Estimates for ideal, clean interfaces

Pm-3n W(100) on Pnnm NiSb2(110)
functional: ML-r2SCAN+rVV10
separation work: 3.8 J m⁻²

tetragonal Hf2Si(001)/tetragonal CuAu(001)
functional: ML-r2SCAN+rVV10
separation work: 4.4 J m⁻²

orthorhombic ScSi(001)/tetragonal TaAs(001)
functional: ML-r2SCAN+rVV10
separation work: 3.4 J m⁻²

hexagonal Ru7B3(10-10)/TiSi2(010) (Cmcm)
functional: ML-r2SCAN+rVV10
separation work: 4.8 J m⁻²

hexagonal MgB2(10-10)/hexagonal Mo2GaC(10-12)
functional: ML-r2SCAN+rVV10
separation work: 4.3 J m⁻²

cubic BaSe(100)/tetragonal SrO2(001)
functional: ML-r2SCAN+rVV10
separation work: 0.5 J m⁻²

P4/mbm YB4(100) on P21/m MoTe2(001)
functional: ML-r2SCAN+rVV10
separation work: 1 J m⁻²

rhombohedral Ti8C5(01-15)/B2 HoRh(100)
functional: ML-r2SCAN+rVV10
separation work: 4 J m⁻²